Approximate values: calculated results with some random noise added.

Evaluating the E(-/+) - E_VBM for a Cd vacancy adjacent to Ga substituting for Cd in Cd1 Te1 with approximate hybrid DFT (HSE06) gives about 0.22 eV.
The entry for the PtSTe/PtTeSe vdW heterojunction (remark: this method failed a lab check: barrier for holes) records the approximate r2SCAN+rVV10 with HSE06 band edges valence-band offset (PtTeSe minus PtSTe) as -0.40 eV.
[approximate HSE06 + spin-orbit coupling] The segregation energy E_seg from the bulk for the P-for-Si substitution at plane 3, site 1 (4-fold coordinated by Si) in a-Ti₀.₃₃Si₀.₆₇-on-Si contact sample 3 is about -0.80 eV.
Within the approximate DFT (r2SCAN) approximation, the segregation energy relative to bulk germanium for Pb_Ge or Pb_Si at the Ge/Si₀.₂₅Ge₀.₇₅(001) heterointerface (areal density 0.79 × 10¹⁴ cm⁻²) (remark: the alloy is an ordered stand-in) takes the value -0.01 eV.
Our approximate DFT (r2SCAN) estimate of the E_bind (positive if bound) for (S_N–Zr_Al)²⁺ formed from S_N⁺ + Zr_Al⁺ for Zr substituting for Al adjacent to S substituting for N in Al1 N1 is about -0.52 eV.
This section concerns Mg on Si's site next to interstitial H in 4H-SiC (P63mc), whose E_bind (positive if bound) for neutral pair from neutral constituents in approximate hybrid DFT (HSE06) is about 3.27 eV.
Next is Y vacancy in cubic Y2O3 (Ia-3) (remark: the host may rearrange around v_Y(+1)), where approximate PBE0 puts the E(0/+) - E_VBM at 0.46 eV.
Entry for vanadium diffusing interstitially in Mg1 O1 (charge state +2, unpaired electrons: 3) (remark: In r2SCAN a form with the displaced host atom further from the guest, or the host further rearranged, lies up to 0.2 eV below the lowest compact form): approximate hybrid DFT (HSE06) E_mig for 3D diffusion = about 1.6 eV.
For the CH/GaGeTe vdW heterojunction, approximate r2SCAN+rVV10 with HSE06 band edges gives the conduction-band offset (CH minus GaGeTe) as about 2.8 eV.
The value we adopt for the approximate r2SCAN+rVV10 with HSE06 band edges p-type barrier height of P-62m Pd2Si(10-10) on Pmn21 Cu2HgSiSe4(110) (remark: this method failed a lab check: a barrier's change between two metals on one substrate) is about 0.66 eV.
In this work, the unrelaxed W_sep for crystalline ZrN/amorphous Al₂O₃, with 7 interfacial O atoms per nm² (remark: a learned potential made the glass) at the approximate DFT (r2SCAN) level is 3.9 J/m^2.
The approximate hybrid DFT (HSE06) value of the segregation energy relative to bulk germanium for As_Ge or As_Si at the Si₀.₅Ge₀.₅/Ge(001) heterointerface (areal density 1.55 × 10¹⁴ cm⁻²) (remark: the alloy is an ordered stand-in) is -0.16 eV.
The metastable E_CBM - E(3-/2-) that approximate hybrid DFT (HSE06) assigns to Mg substituting for Ti adjacent to Al substituting for Ti in tetragonal SrTiO₃ (remark: sensitive to the host's soft mode; the perfect host can distort, which the reference lacks) is 2.68 eV.
The approximate hybrid DFT (HSE06) functional places the E(+/2+) - E_VBM for an O vacancy adjacent to Ti substituting for Hf in monoclinic HfO₂ at about 2.73 eV.
Approximate DFT (r2SCAN) E_mig for 3D diffusion for Ta diffusing interstitially in C1 Si1 (#216, 3C, charge state +4, unpaired electrons: 1): 2.74 eV.
Applied to Br diffusing interstitially in Ge1 O2 (#152, α-quartz, charge state +1), approximate DFT (r2SCAN) gives the upper-bound estimate of the three-dimensional migration energy barrier as 1.65 eV.
For the migration barrier in the (0 0 1) plane for vanadium diffusing interstitially in B1 N1 (#194, hexagonal, charge state +2, unpaired electrons: 3), the approximate hybrid DFT (HSE06) value is 1.52 eV.
The predicted conduction-band offset (Al₀.₁₈₇₅Ga₀.₈₁₂₅As minus In₀.₁₂₅Al₀.₈₇₅As₀.₈₇₅Sb₀.₁₂₅) for In₀.₁₂₅Al₀.₈₇₅As₀.₈₇₅Sb₀.₁₂₅/AlGaAs (Al content 18.75%), coherently strained to (001)-oriented GaAs, using approximate HSE06 + spin-orbit coupling, is about -0.08 eV.
